Predictions of a model fitted to DFT for materials that may not exist:

Task: estimate the ML-r2SCAN with HSE06's shift result for amorphous Ta0.51Ti0.35La0.14Ox (remark: a learned potential made the glass; this method failed a lab check).
Answer: estimated Tauc band gap 4.35 eV

Q: What does ML-r2SCAN with HSE06's shift give for amorphous Al$_{0.42}$W$_{0.38}$Bi$_{0.14}$Ga$_{0.06}$O$_{2.07}$ (remark: a learned potential made the glass; this method failed a lab check)?
A: The estimated Tauc band gap is 4.20 eV.

Task: estimate the ML-r2SCAN with HSE06's shift result for amorphous Ti$_{0.86}$Se$_{0.08}$Ge$_{0.06}$ (remark: a learned potential made the glass; this method failed a lab check).
Answer: estimated Tauc band gap 2.86 eV

Q: What does ML-r2SCAN with HSE06's shift give for amorphous Si$_{0.84}$Al$_{0.09}$Ti$_{0.07}$O$_x$ (remark: a learned potential made the glass; this method failed a lab check)?
A: The estimated Tauc band gap is 4.90 eV.

Task: estimate the ML-r2SCAN with HSE06's shift result for amorphous hafnium aluminum oxynitride (Hf$_{0.57}$Al$_{0.43}$O$_{1.169}$N$_{0.411}$) (remark: a learned potential made the glass; this method failed a lab check).
Answer: estimated Tauc band gap 4.05 eV

Q: What does ML-r2SCAN with HSE06's shift give for amorphous Si$_{0.46}$W$_{0.35}$Nb$_{0.19}$O$_{2.44}$ (remark: a learned potential made the glass; this method failed a lab check)?
A: The estimated Tauc band gap is 4.28 eV.

Task: estimate the ML-r2SCAN with HSE06's shift result for amorphous Hf$_{0.73}$Nb$_{0.27}$O$_{2.13}$ (remark: a learned potential made the glass; this method failed a lab check).
Answer: estimated Tauc band gap 4.36 eV

Q: What does ML-r2SCAN with HSE06's shift give for amorphous Mg50Al42Ti8 oxide (remark: a learned potential made the glass; this method failed a lab check)?
A: The estimated Tauc band gap is 4.61 eV.

Q: What does ML-r2SCAN with HSE06's shift give for amorphous Ta49Hf23Bi15Ti13 oxide (remark: a learned potential made the glass; this method failed a lab check)?
A: The estimated Tauc band gap is 4.29 eV.

Q: What does ML-r2SCAN with HSE06's shift give for amorphous Al84La16 oxynitride with 11% N (remark: a learned potential made the glass; this method failed a lab check)?
A: The estimated Tauc band gap is 5.38 eV.

Q: What does ML-r2SCAN with HSE06's shift give for amorphous Bi$_{0.65}$B$_{0.22}$P$_{0.13}$O$_{1.63}$ (remark: a learned potential made the glass; this method failed a lab check)?
A: The estimated Tauc band gap is 3.70 eV.

Task: estimate the ML-r2SCAN with HSE06's shift result for amorphous Te$_{0.65}$La$_{0.23}$Ba$_{0.12}$ (remark: a learned potential made the glass; this method failed a lab check).
Answer: estimated Tauc band gap 1.69 eV